Predictions of a model fitted to DFT for materials that may not exist (not first-principles results):

Within ML-r²SCAN, BBe<sub>2</sub>BrO<sub>3</sub> in P1 is found to have an ε<sub>∞</sub> of 2.7. Within an ML model of a dielectric-dependent hybrid + SOC, the junction between Sr<sub>0.5</sub>Pb<sub>0.5</sub>Hf<sub>0.5</sub>Ti<sub>0.5</sub>O<sub>3</sub> and KTaO<sub>3</sub> on a (001) KNb<sub>0.75</sub>Sb<sub>0.25</sub>O<sub>3</sub> substrate (remark: this method failed a lab check) is found to have a conduction-band edge of the second layer above that of the first layer of -0.7 eV. A (110) slab of GaLaPr<sub>4</sub> in P4/mmm was studied in ML-RPBE, where its energy of oxygen adsorption with the revised Perdew–Burke–Ernzerhof (RPBE) functional equals -2.9 eV. Nb3In on CdZnTe2(110) was studied in ML-r²SCAN, where its interface energy per unit area equals 0.8 J/m². Within ML-HSE06 + SOC, the junction between In<sub>0.1875</sub>Al<sub>0.0625</sub>Ga<sub>0.75</sub>As and Mg<sub>0.75</sub>Cd<sub>0.25</sub>S on a (001) ZnSe substrate (remark: this method failed a lab check) is found to have a conduction-band edge of the second layer above that of the first layer of 0.3 eV. Within ML-r2SCAN+rVV10, a-B<sub>27</sub>C<sub>73</sub> (density 3.042 g/cm³) (remark: a learned potential made the glass) is found to have an E<sub>form</sub> of 0.6 eV per atom. RbAlW2O8 in Cmcm was studied in ML-r²SCAN, where its formation enthalpy equals -2.6 eV per atom. Cl<sub>3</sub>CsMg in P6<sub>3</sub>/mmc was studied in ML-r²SCAN, where its formation enthalpy equals -2.3 eV per atom. Within ML-r²SCAN, K4FeBiI2O12 in P1 is found to have an average electron effective mass of 0.9 mₑ. 1L-MoSSe (S side down) in contact with Sn(100) was studied in ML-r2SCAN+rVV10 with HSE06 band edges (remark: this method failed a lab check), where its Φ<sub>Bn</sub> equals 0.3 eV. Within ML-r2SCAN+rVV10 with HSE06 band edges, the tetragonal FePd(100)/hexagonal CdSe(10-10) interface, lattice match 4 (remark: this method failed a lab check) is found to have a Φ<sub>Bn</sub> of 0.0 eV. the a-SiO<sub>2</sub>/a-HfO<sub>2</sub> heterostructure with a ternary oxide interlayer of 75 cation% Sn and 25 cation% V was studied in ML-r²SCAN (remark: a learned potential made the glass; this method failed a lab check; the HfO2 is largely crystalline), where its threshold voltage shift equals -0.08 V. GaOs on amorphous SiO2 was studied in ML-r²SCAN (remark: a learned potential made the glass; this method failed a lab check), where its effective metal work function equals 4.2 eV. Within ML-r2SCAN+rVV10, F<sub>6</sub>Hg<sub>3</sub>O<sub>2</sub>Pu in Cmmm is found to have an average electron effective mass of 10 mₑ. Within ML-r²SCAN, Ti3ON3 in I-43m is found to have a bulk modulus B<sub>0</sub> of 226 GPa. Within ML-HSE, C22H28CeN6O10Se2 in P-1 is found to have an estimated VBM–CBM gap of 2.5 eV. Within ML-r2SCAN+rVV10 with HSE06 band edges, 1L-HfSe<sub>2</sub> in contact with WSi<sub>2</sub>(110) (remark: this method failed a lab check) is found to have a Φ<sub>Bn</sub> of 0.2 eV. Within ML-r2SCAN+rVV10, a (0001) slab of N<sub>2</sub>Si<sub>2</sub>Zr in R-3m is found to have a surface formation energy of 0.6 J/m². Within ML-r²SCAN, the N–Ba exchange defect in BaBrN<sub>3</sub> in P2<sub>1</sub>/m (charge: 0) is found to have a ΔE for site exchange of a nearby atom pair of 6.4 eV. the pyrite-type PdSb<sub>2</sub>(100)/trigonal La<sub>2</sub>O<sub>2</sub>Se(01-11) interface was studied in ML-r2SCAN+rVV10 with HSE06 band edges (remark: this method failed a lab check), where its Φ<sub>Bn</sub> equals 1.9 eV. Within ML-HSE, Os<sub>4</sub>Sb<sub>9</sub>Ta<sub>4</sub>Zn<sub>3</sub> in P2/m is found to have an estimated VBM–CBM gap of 0.0 eV. The (130) surface of TaWO4 in Cmmm was studied in ML-r2SCAN+U, where its ionisation energy equals 4.7 eV. K2Pd3(P2O7)2 in Imma was studied in ML-HSE, where its estimated VBM–CBM gap equals 2.6 eV. NiPTe<sub>3</sub> in C2/m was studied in ML-r2SCAN+rVV10 (remark: without LO-TO splitting), where its highest optical phonon frequency at Γ equals 431 cm⁻¹.